# Output of a DFT surrogate for materials that may not exist (not first-principles results)

[ML-r²SCAN on a learned potential's paths] Lu₈Ca₃SrO₁₆ (Pmmm), oxygen vacancy migration, ion charge: -2, path: the easiest: migration energy = 1.0 eV
[ML-r2SCAN] N dissolved in Ir at 700 K: free energy of solute segregation to grain boundaries = -1.1 eV
[ML-r²SCAN+rVV10] Re₃Sb₂HSe₃S₄ (P6₃): enthalpy of formation = -0.4 eV/atom
[ML-PBEsol] (001)-oriented Ga₃Zn₂Sr₃ surface (P4mm): surface energy per unit area = 0.4 J/m2
[ML-r²SCAN+rVV10] Sr2TeS (R3m), (11-20) surface: ionization energy = 4.4 eV
[ML-r²SCAN+rVV10] K4TiPtRh4Se12 (C2/m): electron effective mass = 1.0 m_0
[ML-r²SCAN+rVV10 with HSE06 band edges] orthorhombic lanthanum lutetium oxide (100)/hexagonal boron nitride (0001) heterojunction: E_v(LaLuO₃) - E_v(BN) = 0.1 eV
[ML-r²SCAN with HSE06's shift] amorphous Si73Cu27 oxynitride with 54% N (remark: a learned potential made the glass; this method failed a lab check): predicted E_g (Tauc) = 3.9 eV
[ML-r²SCAN and HSE06] LiCuMoO₄F (C2/c): static relative permittivity = 11
[ML-r2SCAN] BaYMn4P4 (P4/mmm), (102) surface: E_vac − E_F = 3.4 eV
[ML-r²SCAN+rVV10] Ni(111) on YSi(111) (CrB structure) (remark: this method failed a lab check): reversible work per unit area to separate the interface into two free surfaces = 3.3 J/m2
[ML-HSE06] amorphous 77.3SiO₂–17.8Ta₂O₅–4.9La₂O₃ (mol%) (remark: a learned potential made the glass): predicted E_g including tail states = 5.2 eV